Predictions of a model fitted to DFT

K4Ac3ScS8 (R-3m) by ML-DFT-r2SCAN -> energy separation between the two highest valence bands 0.001 eV
Cs2Pb(SO3)2 (R-3m) by ML-DFT-r2SCAN -> energy separation between the two highest valence bands 0.547 eV